Output of a DFT surrogate for known or invented materials:

In2SiTe [#122]; ML-HSE06+D3; estimated band gap E_g 1.1 eV
Ba4Nb3I20 [#9]; ML-DFT-HSE06; estimated band gap E_g 1.1 eV